Calculated results with some random noise added

approximate HSE06 predicts that the Sn_Ge-H_i complex in germanium has a complex binding energy with E_F at mid-gap of 0.38 eV.
approximate HSE06 gives a nearest-neighbor pair of substitutional N on the O sublattice and a N_O substitution in polar orthorhombic HfO2 (Pca21) a binding energy (positive if they attract) (N_O(+1) + N_O(+2) → N_O–N_O(+3)) of 2.97 eV.
approximate HSE06 gives a Ga_Si substitution paired with interstitial H in SiGe, ordered as zinc blende (the real alloy is random) a transition level above valence band (0/-2) of 1.12 eV.
approximate HSE06 predicts that the 1NN complex of a single F atom replacing O with O at an interstitial site in hexagonal La2O3 (remark: the host may rearrange around F_O–O_i(+1)) has a binding energy associated with F_O(+1) + O_i(0) → F_O–O_i(+1) of -0.21 eV.
approximate HSE06 gives the Al_Si-B_Si pair in 3C-SiC (remark: Al_Si(0) may not be converged) a binding energy of the 0 complex of -0.01 eV.
approximate HSE06 predicts that the Ge_Al-N_i pair in wurtzite AlN (P63mc) (remark: the host may rearrange around Ge_Al–N_i(-4); Ge_Al–N_i(-4) may not be converged) has a binding energy for E_F pinned at the conduction band's bottom of 0.72 eV.
approximate HSE06 gives Cu in place of one Zn atom in wurtzite ZnO (P63mc) (remark: at or just beyond a band edge in HSE06) a transition level for 0/-1 relative to the VBM of 2.68 eV.
approximate HSE06 gives Mg substituting for B adjacent to one Mg atom in place of a host B atom in bulk hexagonal BN (remark: Mg_B–Mg_B(+2) can rearrange into a lower defect; the host may rearrange around Mg_B–Mg_B(+2); Mg_B–Mg_B can rearrange into a lower defect) a binding energy (positive if they attract) (Fermi level at the valence band's top) of 1.61 eV.
approximate HSE06 gives the V_Si defect directly beside interstitial F in Si-I an association energy for v_Si(0) + F_i(+1) → v_Si–F_i(+1) of 2.31 eV.
approximate HSE06 gives the B-on-Si substitution as a nearest neighbour of one Mg atom in place of a host Si atom in α-quartz SiO2 (remark: B_Si–Mg_Si(-3) may not be converged) a defect-pair binding energy for B_Si(-1) + Mg_Si(-2) → B_Si–Mg_Si(-3) of -1.87 eV.
approximate HSE06 gives substitutional Ge on the Ga site in the first coordination shell of substitutional B on the Ga site in wurtzite GaN a pair binding energy at total charge +1 of -0.45 eV.
approximate HSE06 predicts that a complex of germanium in place of one indium atom and tungsten replacing an indium atom in bixbyite In2O3 (Ia-3) has a binding energy at E_F = mid-gap of -0.85 eV.
approximate HSE06 predicts that N substituting for O paired with substitutional La on the Zr site at nearest-neighbour distance in monoclinic ZrO2 has a defect-pair binding energy for La_Zr(-1) + N_O(+2) → La_Zr–N_O(+1) of 0.58 eV.
approximate HSE06 gives a complex of C at an O site and a H interstitial in α-Al2O3 a binding energy (attraction positive) for C_O(+2) + H_i(+1) → C_O–H_i(+3) of 0.55 eV.
approximate HSE06 predicts that the -2 state of Sn(Ga) diffusing via V(Ga) in Ga2O3 (C2/m) (β-phase) (remark: r2SCAN's barrier changed by -0.33 eV from the smaller supercell to the larger, so it may not be converged in the cell's size) has a migration barrier (along [0 1 0]) of 3.1 eV.
approximate r2SCAN gives the interstitial Sb atom with charge +1 in C (Fd-3m) (diamond-cubic, unpaired electrons: 2) (remark: The final single points moved r2SCAN's barrier by +0.16 eV, so it depends on the k-points, or on which electronic state a run finds; If the spin changes on the way, to 0 unpaired electrons, the barrier in r2SCAN could be as low as 5.20 eV; If the spin changes on the way, to 0 unpaired electrons, the barrier in HSE06 could be as low as 5.27 eV) a diffusion barrier (in all three dimensions) of 6.35 eV.
approximate r2SCAN gives migration of interstitial platinum in BAs (F-43m) (zinc-blende, charge 0) a migration barrier (in all three dimensions) of 1.04 eV.
approximate HSE06 gives a vacant S site in bulk 2H-WS2 a 0/-1 level below the conduction band minimum of 0.32 eV.
approximate HSE06 predicts that a F atom occupying an O site next to a V_Al vacancy in rhombohedral LaAlO3 (remark: the host may rearrange around F_O–v_Al(0)) has a binding energy of the neutral pair of 4.8 eV.
approximate r2SCAN predicts that H atom at an interstitial site [+1] in InGaZnO4 (ordered crystalline) has a migration barrier (along [0 1 0]) of 0.36 eV.
approximate HSE06 predicts that C on N's site next to a vacancy of N in β-Si3N4 has a +2/0 level relative to the VBM of 1.47 eV.
approximate HSE06 predicts that a complex of Se occupying one As site and a vacancy on the As sublattice at nearest-neighbour separation in zinc-blende GaAs (remark: the host may rearrange around Se_As–v_As(0); Se_As–v_As can rearrange into a lower defect; v_As can rearrange into a lower defect) has a binding energy associated with Se_As(+1) + v_As(-1) → Se_As–v_As(0) of 0.55 eV.
approximate HSE06 predicts that Sc occupying one Hf site as a nearest neighbour of Al at a site normally held by Hf in Hf0.5Zr0.5O2 in hafnia's polar orthorhombic form, with Hf and Zr in alternate (001) planes has a binding energy at E_F = mid-gap of -0.22 eV.